Surrogate-model predictions

ML-HSE06 run on c-Si, Cl_i interstitial next to a Na atom at an interstitial site (remark: shallow levels aren't counted) finished: +2/+1 thermodynamic level (from VBM) = 0.7 eV